Fe3HgC (space group Pm-3m), C migration by the interstitial mechanism, path: the easiest by ML-r²SCAN on a learned potential's paths → migration energy 1.11 eV
BeV4Ni2O13 (space group #44), Be diffusion via vacancies, ion charge: 2, path: the easiest by ML-HSE06 on a learned potential's paths → migration energy 1.59 eV
RbPbPO4 (space group #11), diffusion of interstitial Pb, ion charge: 2, path: the easiest by ML-r²SCAN on a learned potential's paths → migration energy 0.31 eV
Be4Te3Se (space group #215), Be diffusion via vacancies, ion charge: 2, path: the easiest by ML-r²SCAN+rVV10 on a learned potential's paths → migration energy 1.47 eV
Ga3InO6 (space group #148), O diffusion via vacancies, ion charge: -2, path: the easiest by ML-HSE06 on a learned potential's paths → migration energy 1.07 eV
Cr2S3 (space group P-1), Cr migration by the vacancy mechanism, charge: 2, path: the easiest by ML-r²SCAN on a learned potential's paths → migration energy 1.74 eV
Na2PdH4 (space group P4/mmm), H migration by the interstitial mechanism, path: the easiest by ML-r²SCAN on a learned potential's paths → migration energy 0.47 eV
Ra2MnVO7 (space group #21), Ra diffusion via vacancies, ion charge: 2, path: the easiest by ML-HSE06 on a learned potential's paths → migration energy 1.34 eV